All results below come from a machine-learned surrogate that estimates what the named method would give; none is a calculation or measurement. Some random noise has been added.

We report the ML-predicted r2SCAN+rVV10 relaxed separation work (lower of the values for leaving the impurity on the film or on the substrate) for Au(001)/IrO2(100) (rutile structure) with a sheet density of 9.4e14 Ti atoms per cm² between film and substrate (remark: this method has passed no lab check, and failed one on pairs that react) as about 1.59 J/m².
The segregation energy (final minus initial energy as the dopant leaves the semiconductor interior for the best interface site) that ML-predicted r2SCAN assigns to Cr at an interstitial site at the boundary between Si(110) and a film of La (remark: an idealized interface) is -2.23 eV.
The ML-predicted r2SCAN result for the relaxed separation work (lower of the values for leaving the impurity on the film or on the substrate) of the interface between Au(111) and rock salt-type NaF(001) containing O at 0.20 monolayer coverage (remark: not checked against measurements) is 0.0 J/m2.
Here the interfacial segregation energy for HfSn on Ge(001) with one Bi atom in place of a host Ge atom at the interface (remark: an idealized interface) is given by ML-predicted r2SCAN as about -1.3 eV.
Going by ML-predicted HSE06, the neutral-interstitial binding energy for the complex formed when an extra O atom between lattice sites joins a dopant-vacancy complex of composition Be2V in Ge should be 2.9 eV.
Estimated best-site segregation energy (interface minus semiconductor interior) for Ni3Si (Cu3Au type) on SiGe(001) with an interstitial Al atom at the interface (remark: an idealized interface) (ML-predicted r2SCAN): about -3.0 eV.
System: the amorphous Ta0.6Si0.4O2.3/Si(001) interface with an interstitial Li atom (remark: an idealized interface; a learned potential made the glass); functional: ML-predicted r2SCAN; interfacial segregation energy: about -1.69 eV.
Entry for Os(0001) on RuSi(110) (caesium chloride structure) with F at a coverage of 0.15 ML trapped beneath the film (remark: this method has passed no lab check, and failed one on pairs that react): ML-predicted r2SCAN+rVV10 separation energy per unit area (after relaxation, impurity kept on the side that minimizes the energy) = 2.7 J/m².
The ML-predicted HSE06 result for the neutral-pair binding energy (positive when the pair is more stable than its separate neutral parts) of vanadium on a host lattice site and O substituting for Ge on neighbouring sites in germanium is 2.19 eV.
Within ML-predicted r2SCAN, the segregation energy per atom (most stable interface position minus a position inside the semiconductor) for one Sb atom in place of a host Si atom at the Sc3Si5/SiGe(110) interface (remark: an idealized interface) comes to -1.3 eV.
The ML-predicted HSE06 prediction for the complex binding energy (sum of the two neutral formation energies minus that of the neutral pair) of substitutional Li on the Al site and a single W atom replacing Al in adjacent positions in the α-Al2O3 lattice is 3.4 eV.
System: an overlayer of Ti(0001) on FeB-type TiB(210) with 12.8 atoms/nm² of N at the buried interface (remark: not checked against measurements); functional: ML-predicted r2SCAN; relaxed separation work: 2.9 J/m2.
Turning to a vacancy with two Mg and two Sn on neighbouring lattice sites in Ge (Fd-3m), the ML-predicted HSE06 total binding energy (energy released on assembling the neutral cluster from isolated neutral defects) amounts to 3.8 eV.
If ML-predicted HSE06 is used for Sb occupying one Ge site adjacent to one O atom in an interstitial position in germanium (remark: all defects neutral), the resulting defect-defect binding energy is 0.6 eV.
With ML-predicted r2SCAN, the segregation energy per dopant atom for an interstitial Cr atom located at the Si(001)/amorphous In0.8Nb0.2O1.7 boundary (remark: an idealized interface; a learned potential made the glass) is 0.1 eV.
The ML-predicted HSE06 value of the neutral-pair binding energy for a defect pair in monolayer MoSe2 with the W_Mo substitutional defect next to an adsorbed Cr atom is 1.5 eV.
ML-predicted HSE06 predicts the pair stabilization energy (energy saved by combining two neutral defects into a neutral complex) for the product of a single Li interstitial falling into a vacancy left by a missing Ce atom in fluorite CeO2 to be 4.7 eV.
